Surrogate-model predictions

Within ML-estimated r2SCAN+rVV10, the trigonal Ti2O(01-11)/hexagonal K3As(0001) interface (remark: this method failed a lab check: work of separation) is found to have a work of separation of 0.78 J/m².
Within ML-estimated r2SCAN+rVV10, Pnma PdGe(011) on Pnma MoGe2(100) is found to have a work of separation of 2.48 J/m².
Within ML-estimated r2SCAN+rVV10, P63/mmc Zr2InN(0001) on Fd-3m Ge(110) (remark: this method failed a lab check: work of separation) is found to have a work of separation of 3.47 J/m².
Within ML-estimated r2SCAN+rVV10, Sr(111) on Si-ended Mo3Si(110) (A15 structure) (remark: this method has passed no lab check, and failed one on pairs that react) is found to have a work of separation of 2.03 J/m².